According to ML-r2SCAN+rVV10, a bilayer of Cd3Cu2O4H2 (remark: this method failed a lab check) has an energy per unit area required to separate the layers of 0.513 J m-2.
According to ML-r2SCAN+rVV10, bilayer Ta2HfSe7 (remark: this method failed a lab check) has an energy per unit area required to separate the layers of 0.318 J m-2.
At the ML-r2SCAN+rVV10 level, bilayer LiReO2F4 (remark: this method failed a lab check) shows an energy per unit area required to separate the layers of 0.296 J m-2.
According to ML-r2SCAN+rVV10, a bilayer of SnSeS (remark: this method failed a lab check) has an energy per unit area required to separate the layers of 0.250 J m-2.
According to ML-r2SCAN+rVV10, a bilayer of As2GaO5(OH) (remark: this method failed a lab check) has an energy per unit area required to separate the layers of 0.286 J m-2.
At the ML-r2SCAN+rVV10 level, a bilayer of YAgP2Te6 (remark: this method failed a lab check) shows an energy per unit area required to separate the layers of 0.281 J m-2.
At the ML-r2SCAN+rVV10 level, a bilayer of Zr2PTe2 (remark: this method failed a lab check) shows an energy per unit area required to separate the layers of 0.361 J m-2.
According to ML-r2SCAN+rVV10, a bilayer of Hg3AsSe4I (remark: this method failed a lab check) has an energy per unit area required to separate the layers of 0.314 J m-2.
At the ML-r2SCAN+rVV10 level, a bilayer of PdSeI2 (remark: this method failed a lab check) shows an energy per unit area required to separate the layers of 0.291 J m-2.
According to ML-r2SCAN+rVV10, a bilayer of HfSiTe (remark: this method failed a lab check) has an energy per unit area required to separate the layers of 0.442 J m-2.
According to ML-r2SCAN+rVV10, bilayer RhAsSe (remark: this method failed a lab check) has an energy per unit area required to separate the layers of 0.464 J m-2.
According to ML-r2SCAN+rVV10, a bilayer of InSBr (remark: this method failed a lab check) has an energy per unit area required to separate the layers of 0.204 J m-2.
At the ML-r2SCAN+rVV10 level, a bilayer of VTe (remark: this method failed a lab check) shows an energy per unit area required to separate the layers of 0.346 J m-2.
At the ML-r2SCAN+rVV10 level, a bilayer of FeCl3 (remark: this method failed a lab check) shows an energy per unit area required to separate the layers of 0.192 J m-2.
At the ML-r2SCAN+rVV10 level, a bilayer of AuPtTe3 (remark: this method failed a lab check) shows an energy per unit area required to separate the layers of 0.497 J m-2.
According to ML-r2SCAN+rVV10, bilayer RuPdTe5 (remark: this method failed a lab check) has an energy per unit area required to separate the layers of 0.573 J m-2.
According to ML-r2SCAN+rVV10, a bilayer of Sb2Se3 (remark: this method failed a lab check) has an energy per unit area required to separate the layers of 0.302 J m-2.
According to ML-r2SCAN+rVV10, a bilayer of Cr3Se4 (remark: this method failed a lab check) has an energy per unit area required to separate the layers of 0.368 J m-2.
According to ML-r2SCAN+rVV10, a bilayer of Ta2CSe2 (remark: this method failed a lab check) has an energy per unit area required to separate the layers of 0.382 J m-2.
According to ML-r2SCAN+rVV10, a bilayer of CsCu5Br11 (remark: this method failed a lab check) has an energy per unit area required to separate the layers of 0.242 J m-2.
According to ML-r2SCAN+rVV10, a bilayer of NaTi2O4(OH) (remark: this method failed a lab check) has an energy per unit area required to separate the layers of 0.502 J m-2.
At the ML-r2SCAN+rVV10 level, bilayer TaTcTe4 (remark: this method failed a lab check) shows an energy per unit area required to separate the layers of 0.346 J m-2.
At the ML-r2SCAN+rVV10 level, a bilayer of ScOBr (remark: this method failed a lab check) shows an energy per unit area required to separate the layers of 0.213 J m-2.
According to ML-r2SCAN+rVV10, a bilayer of NiLa2Te4 (remark: this method failed a lab check) has an energy per unit area required to separate the layers of 0.346 J m-2.